Estimated by a model fitted to DFT

ML-HSE06 run on 4H-SiC (space group P63mc), copper interstitial paired with an O_i interstitial finished: binding energy associated with Cu_i(+1) + O_i(0) → Cu_i–O_i(+1) = 0.85 eV
ML-HSE06 run on HfO2 (space group Pca21), La on Hf's site next to Nb on Hf's site (remark: shallow levels aren't counted) finished: ε(0/-1) − E_V = 4 eV